Estimated by a model fitted to DFT

Calculations on a nearest-neighbor pair of an extra, interstitial Li atom and Sb in place of one Si atom in 4H-SiC [P63mc] with estimated HSE06 yield a pair binding energy for a Fermi level at mid-gap of -0.34 eV.
Calculations on the nearest-neighbour pair of Li substituting for Hf and F at a site normally held by O in m-HfO2 with ML-predicted HSE06 yield a binding energy of the complex formed via F_O(+1) + Li_Hf(0) → F_O–Li_Hf(+1) of 0.63 eV.
With ML-estimated HSE06, we obtain for Mn substituting for Al with S substituting for N as its nearest neighbour in wurtzite AlN a binding energy with pair and constituents neutral of 4.03 eV.
Calculations on In on Ga's site next to Ni on Ga's site in wurtzite GaN with surrogate HSE06 yield an association energy for In_Ga(0) + Ni_Ga(+1) → In_Ga–Ni_Ga(+1) of 0.02 eV.
With surrogate HSE06, we obtain for a complex of a Mg atom occupying a Si site and a Na_i interstitial in alpha-quartz SiO2 a binding energy of the complex formed via Mg_Si(-1) + Na_i(+1) → Mg_Si–Na_i(0) of 1.67 eV.
With surrogate HSE06, we obtain for a complex of Cd replacing a Zr atom and Mg substituting for Zr in monoclinic ZrO2 [P21/c] (remark: shallow levels aren't counted) a transition level for -2/-4 relative to the VBM of 2.03 eV.
Calculations on the N interstitial carrying total charge 0 in silicon with surrogate HSE06 yield a migration barrier of 1.1 eV.
Calculations on a complex of iodine at an oxygen site and substitutional indium on the gallium sublattice in β-Ga2O3 with ML-estimated HSE06 (remark: shallow levels aren't counted) yield a ε(+3/+2) − E_V of 0.48 eV.
With ML-HSE06, we obtain for the Cu_Si-I_N complex in orthorhombic Si2N2O (remark: shallow levels aren't counted) a +2/+1 thermodynamic level (from VBM) of 0.2 eV.
Calculations on the nearest-neighbour configuration of an extra K atom between lattice sites and Mg substituting for Al in α-Al2O3 with ML-HSE06 (remark: shallow levels aren't counted) yield a +2/+1 level relative to the VBM of 0.14 eV.